Estimated by a model fitted to DFT

Ag(001)/scheelite-structured PbWO4(001) interface; surrogate r2SCAN+rVV10 (remark: this method failed a lab check: a work of adhesion's change between two substrates); work of separation 0.6 J/m²
monoclinic Sr2Ru3O10(10-1)/MgCu2-type YNi2(100) interface; surrogate r2SCAN+rVV10; work of separation 3.9 J/m²
P63/mmc Pt2Si3(0001) on P42/mnm ZnF2(110); surrogate r2SCAN+rVV10 (remark: this method failed a lab check: work of separation); work of separation 1 J/m²
orthorhombic Sc2Se3(001)/cubic CeO2(110) interface; surrogate r2SCAN+rVV10; work of separation 1.1 J/m²
TiAl(101)/monoclinic tungsten trioxide-structured WO3(−101) interface; surrogate r2SCAN+rVV10 (remark: this method failed a lab check: a work of adhesion's change between two substrates); work of separation 1.8 J/m²
rhombohedral PtTe(0001)/scheelite-type SrZnF4(112) interface; surrogate r2SCAN+rVV10 (remark: this method failed a lab check: work of separation); work of separation 0.3 J/m²
pyrochlore Bi2Ru2O7(100)/tetragonal Cu2ZnGeS4(001) interface; surrogate r2SCAN+rVV10 (remark: this method failed a lab check: work of separation); work of separation 1.3 J/m²
Cu(111)/rock salt-structured LiCl(001) interface; surrogate r2SCAN+rVV10 (remark: this method failed a lab check: a work of adhesion's change between two substrates); work of separation 0.4 J/m²
P212121 BaSiO3(001) on R-3m NaRhO2(0001); surrogate r2SCAN+rVV10; work of separation 1 J/m²
hexagonal PtSn(10-11)/D0a Cu3Al(100) interface; surrogate r2SCAN+rVV10; work of separation 2.5 J/m²
cubic Ba3SnO(110)/tetragonal PrSF(001) interface; surrogate r2SCAN+rVV10 (remark: this method failed a lab check: work of separation); work of separation 0.7 J/m²
tetragonal NbPd3(101)/cubic ZnTe(110) interface; surrogate r2SCAN+rVV10 (remark: this method failed a lab check: work of separation); work of separation 2.1 J/m²